## CaTi5O11 (calcium titanium oxide) (space group P21/c, no. 14), (11-1) surface
ML-r2SCAN results
surface formation energy: 0.89 J m⁻²

## GaPO4 (space group P-1), (100) surface, from the bulk band edges
ML-HSE06 results
VBM depth below vacuum: 9.66 eV

## CuGa2/N-terminated diamond(001) interface
ML-r2SCAN results
energy per unit interface area: 3.01 J m⁻²

## In0.4375Ga0.5625As/In0.1875Al0.8125As0.75Sb0.25 on GaAs0.6875Sb0.3125(001)
ML-HSE06+SOC results
remark: this method failed a lab check
valence band discontinuity ΔEv (positive if higher in the first layer): 0.09 eV

## PaVO5 (space group Pnma), (101) surface, from the bulk band edges
ML-HSE06 results
VBM depth below vacuum: 9.23 eV

## hafnium oxynitrate (space group Cmm2, no. 35)
ML-r2SCAN+rVV10 results
predicted band gap Eg: 3.50 eV

## intermetallic Mg5Ag3 (110) (space group I4/mcm, no. 140)
ML-PBEsol results
work function φ: 3.88 eV

## Nb4N5(100) [I4/m] on a SnO2(100) [P42/mnm] substrate
ML-r2SCAN+rVV10 results
remark: this method failed a lab check
W_sep: 2.37 J m⁻²

## SrCaYTaO6 (space group P-1)
ML-PBE0 results
electronic dielectric constant: 3.78

## CsNa3Al8Sb4Te8 (space group P1)
ML-r2SCAN+D4 results
bulk modulus K: 29.4 GPa

## Ag3Sb/GaN(10-10) interface
ML-r2SCAN with HSE06 band edges results
remark: this method failed a lab check
n-type SBH: 1.27 eV

## ZrC(100) contact to 1L-SnS
ML-r2SCAN+rVV10 with HSE06 band edges results
remark: this method failed a lab check
n-type SBH: 1.19 eV